According to ML-r2SCAN+rVV10 with HSE06 band edges, the point defect Ge_Se in AgScP2Se6 in P-31c (in the growth that favours it most) (remark: further charges may be stable) has a formation energy with Fermi level in mid gap of 2.03 eV.
At the ML-r2SCAN+rVV10 with HSE06 band edges level, the point defect F_i in SrTa2F12 in P-1 (in the growth that favours it most) (remark: further charges may be stable) shows a formation energy with Fermi level in mid gap of 0.71 eV.
According to ML-r2SCAN with HSE06 band edges, C on O's site in Ba2In2O5 in Ima2 (in the growth that favours it most) (remark: further charges may be stable) has a formation energy with Fermi level in mid gap of 4.08 eV.
At the ML-r2SCAN with HSE06 band edges level, the point defect V_Sb in ordered In0.125Ga0.875Sb in F-43m (in the growth that favours it most) (remark: further charges may be stable) shows a formation energy with Fermi level in mid gap of 2.30 eV.
At the ML-r2SCAN+rVV10 with HSE06 band edges level, the point defect N_O in Sn2(SO4)3 in P-1 (in the growth that favours it most) (remark: further charges may be stable) shows a formation energy with Fermi level in mid gap of 2.37 eV.
According to ML-r2SCAN with HSE06 band edges, the point defect V_Cu in Cu2CdGeSe4 in I-42m (in the growth that favours it most) (remark: further charges may be stable) has a formation energy with Fermi level in mid gap of 0.24 eV.
At the ML model of the study of a defect (r2SCAN+rVV10, against HSE06's band edges) level, the point defect Mg_In in InAs in P63mc (remark: further charges may be stable) shows a defect's formation energy in mid-gap, under the growth that favours it of 0.51 eV.
According to ML-r2SCAN+rVV10 with HSE06 band edges, the point defect H_i in InSiTe in R-3m (in the growth that favours it most) (remark: further charges may be stable) has a formation energy with Fermi level in mid gap of 1.53 eV.
At the ML-r2SCAN+rVV10 with HSE06 band edges level, the point defect H_i in wurtz-kesterite Ag2CdSnS4 (in the growth that favours it most) (remark: further charges may be stable) shows a formation energy with Fermi level in mid gap of 1.00 eV.
At the ML-r2SCAN with HSE06 band edges level, the point defect Al_La in La4ScGaAl2O12 in R-3 (in the growth that favours it most) (remark: further charges may be stable) shows a formation energy with Fermi level in mid gap of 2.75 eV.
At the ML model of the study of a defect (r2SCAN+rVV10, against HSE06's band edges) level, O on F's site in Ba2NiS2F2 in Cmcm (remark: further charges may be stable) shows a defect's formation energy in mid-gap, under the growth that favours it of 0.83 eV.
At the ML-r2SCAN with HSE06 band edges level, As on Ag's site in La3Ag3As4 in I-43d (in the growth that favours it most) (remark: further charges may be stable) shows a formation energy with Fermi level in mid gap of 1.43 eV.
At the ML-r2SCAN+rVV10 with HSE06 band edges level, the point defect P_i in ScSe5 in P-1 (in the growth that favours it most) (remark: further charges may be stable) shows a formation energy with Fermi level in mid gap of 1.63 eV.
According to ML-r2SCAN+rVV10 with HSE06 band edges, the point defect Te_Se in ordered NaBTe0.5Se1.5 in C2 (in the growth that favours it most) (remark: further charges may be stable) has a formation energy with Fermi level in mid gap of 0.27 eV.
According to ML-r2SCAN with HSE06 band edges, interstitial Ti in Sr3Ti2O7 in I4/mmm (in the growth that favours it most) (remark: further charges may be stable) has a formation energy with Fermi level in mid gap of -2.72 eV.
At the ML-r2SCAN with HSE06 band edges level, the point defect Sc_Al in Al3LuO6 in Ia-3 (in the growth that favours it most) (remark: further charges may be stable) shows a formation energy with Fermi level in mid gap of 0.32 eV.